formula & symmetry & theory & result \\
\hline
MnTe4Zn3 & #115 & ML-r²SCAN+rVV10 and PBEsol+U & high-frequency dielectric constant ε∞ 8 \\
B4MgNi3O10 & #1 & ML-r²SCAN+U & high-frequency dielectric constant ε∞ 3.3 \\
As4BeCdGe2 & #82 & ML-r²SCANh & high-frequency dielectric constant ε∞ 12 \\
BeP2 & P41212 & ML-r²SCAN & high-frequency dielectric constant ε∞ 8 \\
MgZn2P2 & P-3m1 & ML-HSE06 & high-frequency dielectric constant ε∞ 10 \\
O14Sc8Si & #26 & ML-HSE06 & high-frequency dielectric constant ε∞ 3.8 \\
Bi3Cr4O4Se8Y & #8 & ML-r²SCAN+U and HSE06 & high-frequency dielectric constant ε∞ 10 \\
GeO6Sr2Tc & #225 & ML-HSE06 & high-frequency dielectric constant ε∞ 4.8 \\
Cs4RbSiBiAs2 & P21/m & ML-HSE06 & high-frequency dielectric constant ε∞ 5.8 \\
AuNa3O2 & #72 & ML-r²SCAN & ε_elec from r2SCAN 3.9 \\
RaSe & #63 & ML-r²SCAN & ε_elec from r2SCAN 5.0 \\
ordered Hf0.125Ti0.875O2 & #119 & ML-r²SCAN & high-frequency dielectric constant ε∞ 5.9 \\
C17H9ClO3 & #2 & ML-HSE06 & high-frequency dielectric constant ε∞ 3.2 \\
CsNa2AlO3 & Pnma & ML-r²SCAN & high-frequency dielectric constant ε∞ 2.9 \\
Ba2Zr7O16 & R-3 & ML-PBE0 & high-frequency dielectric constant ε∞ 4.3 \\
CaMgS4Sn & #25 & ML-HSE06 & high-frequency dielectric constant ε∞ 5.3 \\